# Properties predicted by machine learning for known or invented materials (not first-principles results)

| Compound | Symmetry | Theory | Energy of formation [eV/atom] |
|---|---|---|---|
| AlSr₂Si₃ | Imm2 | ML-r2SCAN | -0.4 |
| Zr6LaGe2 | Pnnm | ML-r2SCAN | -0.5 |
| CuGa₃Al₂Pu₂ | I4/mmm | ML-r2SCAN | -0.5 |
| ZnYCaF₇ | Pnma | ML-r2SCAN+U | -3.8 |
| CoNiCu | P4/nmm | ML-r2SCAN | 0.0 |
| RhTe₅ | Cmmm | ML-r2SCAN+rVV10 | -0.1 |
| V₂TaSnO₈ | C2 | ML-r2SCAN+U | -2.5 |
| C3H8OBr2 | P21212 | ML-r2SCAN+rVV10 | -0.4 |
| MnLi₃S₈ | P2₁2₁2 | ML-r2SCAN | -0.7 |
| Nb₃AgTl₄O₁₄ | R3̄m | ML-r2SCAN | -1.8 |
| PdFe₂ThF₁₂ | R3̄ | ML-r2SCAN+U | -3.0 |
| CaUBr6 | C2/c | ML-r2SCAN+rVV10 | -1.9 |
| TaFrO₃ | Fd3̄m | ML-r2SCANh | -2.8 |
| AgTeSe2 | I4mm | ML-r2SCAN | 0.0 |
| GdSeI | Pmmn | ML-r2SCAN | -1.9 |
| Y₃Mg₆Ga₂Ge₉Bi | Amm2 | ML-r2SCAN | -0.4 |